ML estimates for known or invented materials (not simulated directly):

an ML model of the study of a defect (r²SCAN, against HSE06's band edges) run on carborundum (SiC) [F-43m], Mg at an interstitial site (Mg(i)) (remark: further charges may be stable) finished: defect's formation energy in mid-gap, under the growth that favours it = 4.59 eV
ML-r²SCAN+rVV10 with HSE06 band edges run on Ge4Se9 [Pca2_1], substitutional Sc on the Se site (ScSe), under the most favorable growth conditions for the defect (remark: further charges may be stable) finished: formation energy with Fermi level in mid gap = 2.96 eV